Surrogate-model predictions

Crystal	Functional	Remark	Work of separation per unit area [J/m^2]
MgWO4(110) [P2/c] covered by LuMg(100) [Pm-3m]	surrogate r²SCAN+rVV10	this method failed a lab check: work of separation	2.7